# Machine-learning estimates for materials that may not exist

compound, method, remark, Schottky barrier to the conduction band [eV]
Co₂FeAl(110) [Fm-3m]/copper germanium selenide (010) [Cc], ML-r2SCAN+rVV10 with HSE06 band edges, this method failed a lab check, -0.18